Rough figures, taken from calculations and perturbed at random

Q: What does approximate HSE06 hybrid DFT give for N on O's site next to a vacancy of Al in α-Al2O3 (R-3c) (remark: N_O–v_Al can rearrange into a lower defect; v_Al can rearrange into a lower defect)?
A: The binding energy (positive if they attract) (Fermi level at mid-gap) is -0.83 eV.

Q: What does approximate HSE06 hybrid DFT give for the aluminum-aluminum pair (Al_Zn–Al_Zn) in ZnO (zinc oxide)?
A: The binding energy (positive if they attract) (Al_Zn(+1) + Al_Zn(+1) → Al_Zn–Al_Zn(+2)) is -0.64 eV.

Q: What does approximate HSE06 hybrid DFT give for the carbon-gallium pair (C_Si–Ga_Si) in alpha-quartz silica (remark: the host may rearrange around C_Si–Ga_Si(+1))?
A: The binding energy (positive if they attract) (Fermi level at the valence band's top) is 0.84 eV.

Q: What does approximate HSE06 hybrid DFT give for the hydrogen-oxygen pair (H_i–O_i) in monoclinic hafnium oxide?
A: The binding energy (positive if they attract) (H_i(+1) + O_i(-2) → H_i–O_i(-1)) is 0.65 eV.

Task: estimate the approximate HSE06 hybrid DFT result for the boron-nitrogen pair (B_C–N_C) in C (carbon) (Fd-3m, cubic).
Answer: binding energy (positive if they attract) (between neutral defects) 5.66 eV

Q: What does approximate HSE06 hybrid DFT give for the aluminum-lithium pair (Al_Ga–Li_Ga) in GaN (gallium nitride)?
A: The binding energy (positive if they attract) (Fermi level at the conduction band's bottom) is -0.08 eV.

Task: estimate the approximate HSE06 hybrid DFT result for B on Mg's site next to a vacancy of O in MgO (Fm-3m) (remark: B_Mg–v_O can rearrange into a lower defect).
Answer: binding energy (positive if they attract) (B_Mg(+1) + v_O(+1) → B_Mg–v_O(+2)) 0.22 eV

Q: What does approximate HSE06 hybrid DFT give for Ca on Ga's site next to interstitial Li in beta-Ga2O3 (C2/m)?
A: The binding energy (positive if they attract) (Ca_Ga(-1) + Li_i(+1) → Ca_Ga–Li_i(0)) is 0.19 eV.

Q: What does approximate HSE06 hybrid DFT give for the aluminum-fluorine pair (Al_Si–F_O) in HfSiO4 (hafnium silicate) (I41/amd, tetragonal)?
A: The binding energy (positive if they attract) (Al_Si(0) + F_O(+1) → Al_Si–F_O(+1)) is 0.7 eV.

Task: estimate the approximate HSE06 hybrid DFT result for the carbon-oxygen pair (C_Si–O_N) in β-silicon nitride (remark: the host may rearrange around O_N(-1)).
Answer: binding energy (positive if they attract) (C_Si(-1) + O_N(-1) → C_Si–O_N(-2)) 2.28 eV

Q: What does approximate HSE06 hybrid DFT give for C on S's site next to N on S's site in 2H-MoS2 (P63/mmc)?
A: The binding energy (positive if they attract) (Fermi level at the conduction band's bottom) is 0.1 eV.

Task: estimate the approximate HSE06 hybrid DFT result for the oxygen-hydrogen pair (O_S–H_i) in 2H-tungsten disulfide (P63/mmc, hexagonal).
Answer: binding energy (positive if they attract) (Fermi level at the valence band's top) 0.79 eV

Task: estimate the approximate HSE06 hybrid DFT result for the copper-indium pair (Cu_Ga–In_Ga) in GaAs (gallium arsenide).
Answer: binding energy (positive if they attract) (Fermi level at the valence band's top) -0.23 eV